At the ML-r²SCAN level, Ag₂AsLiO₄ in Cmc2₁ shows a stiffness matrix element C33 of 102 GPa.

At the ML-r²SCAN level, CoPd₂Ti₃ in P4/mmm shows a stiffness matrix element C33 of 211 GPa.

At the ML-r²SCAN level, InMo2N3 in Cmcm shows a stiffness matrix element C33 of 451 GPa.

According to ML-r²SCAN, Sr2Sc7 in P-31m has a stiffness matrix element C33 of 69 GPa.

According to ML-r²SCAN, AgCaY in P3̄m1 has a stiffness matrix element C33 of 53 GPa.

At the ML-r²SCAN level, AgO₈S₂Y in R3̄ shows a stiffness matrix element C33 of 56 GPa.

According to ML-r²SCAN, Cu2TePt9 in P4/mmm has a stiffness matrix element C33 of 283 GPa.

According to ML-r²SCAN, ordered Hg₀.₈Zn₀.₂O in I4 has a stiffness matrix element C33 of 142 GPa.

At the ML-r²SCAN level, Al₄CsIrPt₂Sn₂ in R3̄m shows a stiffness matrix element C33 of 48 GPa.

At the ML-r²SCAN level, Ag₃Ga₆LaMg in P4mm shows a stiffness matrix element C33 of 104 GPa.

According to ML-r²SCAN, LuMg₂ in I4/mmm has a stiffness matrix element C33 of 58 GPa.

At the ML-r²SCAN level, FFeTi₄ in Amm2 shows a stiffness matrix element C33 of 203 GPa.

According to ML-r²SCAN, Al₂LaO₆Sm in Pmn2₁ has a stiffness matrix element C33 of 366 GPa.

According to ML-r²SCAN, Ca₆Ge₇Ir₂Pd₂Zn₇ in P1̄ has a stiffness matrix element C33 of 128 GPa.

According to ML-r²SCAN, AlMn₂N₂Ti in P6₃/mmc has a stiffness matrix element C33 of 312 GPa.

According to ML-r²SCAN, Ta₂TiZn in P4₂/mmc has a stiffness matrix element C33 of 265 GPa.

At the ML-r²SCAN level, NbRh3O2C2 in P3m1 shows a stiffness matrix element C33 of 302 GPa.

According to ML-r²SCAN, Au₃Cu₄Sr₃ in Amm2 has a stiffness matrix element C33 of 87 GPa.

At the ML-r²SCAN level, Sc3ZrPt2 in Pmc21 shows a stiffness matrix element C33 of 155 GPa.

At the ML-r²SCAN level, NbZn2Fe2CoPd4 in I-4m2 shows a stiffness matrix element C33 of 211 GPa.

At the ML-r2SCAN+U level, Co₂O₈P₂Pb in I4₁cd shows a stiffness matrix element C33 of 137 GPa.

At the ML-r²SCAN level, NbTa2Mo2 in Cm shows a stiffness matrix element C33 of 328 GPa.

At the ML-r²SCAN level, O₁₂SeSrVZn in P1̄ shows a stiffness matrix element C33 of 61 GPa.

At the ML-r²SCAN level, Cr₃Cu₂In₃S₈ in P4mm shows a stiffness matrix element C33 of 102 GPa.